Neural-network predictions for known or invented materials (not simulated directly):

When MoPt12Al3 (space group P4/mmm) is calculated with ML-r²SCAN, the heat of formation is -0.6 eV per atom.

We ran ML-PBEsol on CoNa2B6 (space group P6/mmm) and found that its heat of formation is 0.0 eV per atom.

When Zr6Bi2Sb (space group P-62m) is calculated with ML-r²SCAN, the heat of formation is -0.5 eV per atom.

When PuZn3Ga4Ag (space group Pmm2) is calculated with ML-r²SCAN, the heat of formation is -0.2 eV per atom.